All results below come from a machine-learned surrogate that estimates what the named method would give; none is a calculation or measurement. Some random noise has been added.

Property: best-site segregation energy; system: Ni at an interstitial site at the buried interface of LaB₆ (relaxed from COD 2104747)-covered Si(111) (remark: an idealized interface); ML-estimated r2SCAN value: -1.4 eV.
The ML-estimated r2SCAN value of the energy of segregation (dopant at the optimal interface site minus dopant in the semiconductor) for a single Ti interstitial at the boundary between Si(110) and a film of Sb (remark: an idealized interface) is about 0.0 eV.
For a system consisting of a substitutional N atom at the interface of Ge(110) with an overlayer of Mo₃Ge (remark: an idealized interface), the ML-estimated r2SCAN segregation energy (best interface site versus semiconductor bulk, negative values favour pile-up) is about -2.0 eV.
System: the NbPtSi/Si(100) heterointerface hosting Be on a host lattice site (remark: an idealized interface); functional: ML-estimated r2SCAN; interfacial segregation energy: -2.04 eV.
ML-estimated r2SCAN | an interstitial Cl atom at the interface that Si(111) forms with Yb (remark: an idealized interface) | interface segregation energy (lowest-energy interface site minus semiconductor bulk site) | -4.0 eV
The table lists the ML-estimated r2SCAN interface segregation energy (referenced to the dopant inside the semiconductor, negative if the best interface site attracts it) for the B-on-Si substitution at the boundary between Si(110) and a film of Na (bcc) (remark: an idealized interface) as about -0.14 eV.
Next is interstitial Fe where amorphous Ho₂Si₂O₇ meets Si(100) (remark: an idealized interface; a learned potential made the glass), where ML-estimated r2SCAN puts the segregation energy (dopant energy at the best interface site minus that inside the semiconductor) at 0.1 eV.
With ML-estimated r2SCAN, the interfacial segregation energy (energy at the preferred interface site, taking the semiconductor interior as zero) for interstitial Mn located at the SiGe(110)/Hf₅Ge₃ (Mn5Si3 type) boundary (remark: an idealized interface) is -1.8 eV.
For the WNi₄/Si(110) heterointerface hosting the As_Si substitutional defect (remark: an idealized interface), the ML-estimated r2SCAN interface segregation energy is -0.7 eV.
For the H_i defect at the interface of Ga (α-gallium) on Si(111) (remark: an idealized interface), the ML-estimated r2SCAN interfacial segregation energy (energy at the preferred interface site, taking the semiconductor interior as zero) is -0.8 eV.
For the segregation energy (energy change on moving the dopant from inside the semiconductor to its most stable interface site) for a single Mo interstitial in the interfacial region of amorphous Al₂Hf₂O₇/Si(100) (remark: an idealized interface; a learned potential made the glass), the ML-estimated r2SCAN value is -0.1 eV.
Within ML-estimated r2SCAN, the segregation energy for an extra Cr atom between lattice sites at the junction of Co and Si(100) (remark: an idealized interface) comes to -2.33 eV.
